Machine-learning estimates, not calculations

formula & space group & case & functional & remark & result \\
\hline
monoclinic ZrO2 & P21/c & Si on O's site next to a vacancy of Zr & ML-predicted HSE & shallow levels aren't counted & transition level above valence band (-1/-2) 3.56 eV \\
Hf1 O4 Si1 & I4$_{1}$/amd & nickel–gallium defect pair ($\mathrm{Ni_{i}}$–$\mathrm{Ga_{Si}}$) & ML-predicted HSE & shallow levels aren't counted & transition level above valence band (+2/+1) 1.12 eV \\
Ga1 In1 O4 Zn1 & P2/m & hafnium–silver defect pair ($\mathrm{Hf_{In}}$–$\mathrm{Ag_{In}}$), ordered mixed crystal & estimated HSE & shallow levels aren't counted & transition level above valence band (+2/+1) 0.03 eV \\
hexagonal La$_{2}$O$_{3}$ & - & carbon–aluminum defect pair ($\mathrm{C_{O}}$–$\mathrm{Al_{La}}$) & ML-predicted HSE & shallow levels aren't counted & transition level above valence band (+6/+4) 2.39 eV \\